Estimated by a model fitted to DFT

Task: estimate the ML-estimated HSE06 result for a nearest-neighbor pair of interstitial H and P in place of one Si atom in α-quartz SiO2.
Answer: pair binding energy (P_Si(+1) + H_i(+1) → P_Si–H_i(+2)) -1.18 eV

Task: estimate the ML-HSE06 result for an empty Ge lattice site adjacent to the Mo-on-Ge substitution in rutile GeO2.
Answer: energy lowering upon pairing, Mo_Ge(+2) + v_Ge(-2) → Mo_Ge–v_Ge(0) 2.9 eV